# Predictions of a model fitted to DFT for known or invented materials (not first-principles results)

an ML model of a learned potential predicts that amorphous As66Ti27Sr7 oxynitride with 10% N has a density of 4.01 g/cc.
ML-r2SCAN+U gives Sr2SbNbO6 (space group P21/m) (remark: without LO-TO splitting) a highest phonon wavenumber at q = 0 (without LO–TO splitting) of 813 cm-1.